| crystal | symmetry | theory | bulk modulus [GPa] |
|---|---|---|---|
| Al₃GaAu₆ | P2₁/m | ML-r²SCAN | 120 |
| Cu₇Ca₈KF₃₂ | Cmmm | ML-r2SCAN+U | 79 |